Machine-learning estimates, not calculations

Compound & Space group & Case & Functional & Result \\
\hline
rhombohedral LaAlO3 & - & Be_Al-Y_La complex & surrogate HSE06 & binding energy (positive if they attract) (between neutral defects) 0.01 eV \\
CaF2 & Fm-3m & Ge_Ca-La_Ca complex & ML-HSE06 & defect-pair binding energy for Ge_Ca(+2) + La_Ca(+1) → Ge_Ca–La_Ca(+3) -0.4 eV \\
HfZrO4 & Pc & F on O's site next to S on O's site, an ordered alloy & estimated HSE06 & defect-pair binding energy for F_O(+1) + S_O(+4) → F_O–S_O(+5) -0.37 eV \\
polar orthorhombic HfO2 & - & Be atom at an interstitial site next to an extra, interstitial Mn atom & estimated HSE06 & stabilization energy of the pair in Be_i(0) + Mn_i(-1) → Be_i–Mn_i(-1) 0.59 eV \\
4H-SiC & - & single Na interstitial with the As-on-Si substitution as its nearest neighbour & ML-HSE06 & binding energy (Fermi level at mid-gap) -0.45 eV \\
β-Si3N4 & - & iron atom at an interstitial site paired with a Si_i interstitial & ML-estimated HSE06 & fixed-charge binding energy for Fe_i(+1) + Si_i(+1) → Fe_i–Si_i(+2) 0.62 eV \\
α-Al2O3 & - & complex of germanium at an aluminum site and substitutional lithium on the aluminum sublattice & surrogate HSE06 & defect-pair binding energy for Ge_Al(+1) + Li_Al(+1) → Ge_Al–Li_Al(+2) 0.03 eV \\
cubic Y2O3 & Ia-3 & B on Y's site next to Hf on Y's site & estimated HSE06 & binding energy (positive if they attract) (B_Y(-1) + Hf_Y(0) → B_Y–Hf_Y(-1)) 0.85 eV \\
hexagonal La2O3 & P-3m1 & W on La's site next to interstitial Ni & ML-HSE06 & pair binding energy (W_La(+3) + Ni_i(+1) → W_La–Ni_i(+4)) 0.13 eV \\
wurtzite GaN & - & tantalum atom occupying a gallium site beside lutetium on the gallium site & ML-estimated HSE06 & charge-conserving binding energy for Lu_Ga(0) + Ta_Ga(+1) → Lu_Ga–Ta_Ga(+1) 0.25 eV \\
hafnon, HfSiO4 & - & nearest-neighbour configuration of the Fe_i defect and the Hf vacancy & estimated HSE06 & energy released by the reaction v_Hf(-2) + Fe_i(+2) → v_Hf–Fe_i(0) 5.44 eV \\
zinc-blende ZnTe & - & Nb at a Zn site paired with a Zr_Zn substitution & estimated HSE06 & charge-neutral pair binding energy 0.29 eV \\
zinc-blende SiGe & - & Cr on the Ge site beside As replacing a Ge atom, an ordered alloy & ML-estimated HSE06 & energy gain upon As_Ge(+1) + Cr_Ge(0) → As_Ge–Cr_Ge(+1) 0.13 eV \\
sinoite (Si2N2O) & - & nearest-neighbour configuration of a single B atom replacing Si and a single O atom replacing N & ML-predicted HSE06 & binding energy of the neutral pair 5.95 eV \\
diamond cubic Si & Fd-3m & Hf atom occupying a Si site next to N at a Si site & estimated HSE06 & neutral binding energy 1.17 eV \\
zinc-blende GaAs & F-43m & Cu_Ga-P_As complex & estimated HSE06 & charge-conserving binding energy for Cu_Ga(-1) + P_As(0) → Cu_Ga–P_As(-1) 0.16 eV \\